Surrogate-model predictions

When the WC-type ZrTe(112̄0)/hexagonal Ru(101̄1) interface is calculated with estimated r2SCAN+rVV10, the interface separation energy is 3.3 J/m².

We ran estimated r2SCAN+rVV10 on the rhombohedral NaNO₃(0001)/tetragonal Ba₂TiSi₂O₈(100) interface and found that its interface separation energy is 0.79 J/m².